| Compound | Theory | Remark | Electron barrier from the first layer into the second [eV] |
|---|---|---|---|
| interface of CdS$_{0.375}$Te$_{0.625}$ with CdTe, (110) orientation, at the in-plane lattice constant of CdTe | ML-HSE06+SOC | this method failed a lab check | 0.5 |
| CdS0.8125Se0.1875/AlAs0.625P0.375 on ZnTe(001) | ML-HSE06+SOC | this method failed a lab check | 0.5 |
| interface of GaAs$_{0.8125}$P$_{0.1875}$ with In$_{0.5}$Al$_{0.5}$As$_{0.75}$Sb$_{0.25}$, (001) orientation, at the in-plane lattice constant of GaAs | ML-HSE06+SOC | this method failed a lab check | 0.0 |
| interface of InP$_{0.375}$Sb$_{0.625}$ with In$_{0.4375}$Al$_{0.4375}$Ga$_{0.125}$As, (001) orientation, at the in-plane lattice constant of InAs$_{0.25}$Sb$_{0.75}$ | ML-HSE06+SOC | this method failed a lab check | 0.0 |